Surrogate-model predictions

surrogate r2SCAN+rVV10 predicts that Pbcm PbO(100) on P-3m1 CaMg2Bi2(0001) has a work of separation of 0.4 J/m².

surrogate r2SCAN+rVV10 gives tetragonal Ca2ZnN2(001)/orthorhombic GeAsSe(001) a work of separation of 0.5 J/m².

surrogate r2SCAN+rVV10 gives tetragonal TiAl3(112)/hexagonal ZnO(10-10) (remark: this method failed a lab check: work of separation) a work of separation of 1.9 J/m².

surrogate r2SCAN+rVV10 predicts that orthorhombic ZrTe5(010)/hcp Lu(10-11) has a work of separation of 2.2 J/m².

surrogate r2SCAN+rVV10 gives hexagonal Ta2GaC(0001)/1T-PtTe2(0001) a work of separation of 2.2 J/m².

surrogate r2SCAN+rVV10 predicts that C2/c BiO2(100) on Pnna BiNbO4(010) has a work of separation of 1.8 J/m².

surrogate r2SCAN+rVV10 predicts that A15 Nb3Au(111)/L12 NbRh3(100) has a work of separation of 4.7 J/m².

surrogate r2SCAN+rVV10 predicts that tetragonal FePt(001)/cubic SrN2O6(100) (remark: this method failed a lab check: work of separation) has a work of separation of 3.8 J/m².